Estimates, from a fitted model

Each compound, then its ML-estimated thermal conductivity [W/(m K)]
CaTe3 is 8.3
Fe2NiS4 is 3.86
AlZn4Ni is 58
Mg3Pd5F26 is 3.40
LaPS is 2.20
TiAs2O6H2 is 2.17
Li6Pr6Sb2Se3O14 is 1.40
Mg2As1.47P0.53O7 is 3.64
Na2Er2Ti3O10 is 1.84
Ca2.88Fe0.09Mn0.0294Y0.0006Al2Si3O12 is 6.8
tetragonal BiPPt5 (P4/mmm) is 10.9
MgS0.02W0.98O4 is 4.14
AlAs3F18 is 1.68
Sc1.12Yb0.88Si2O7 is 5.0
FePbO2 is 3.01
YbSb2Se2 is 2.44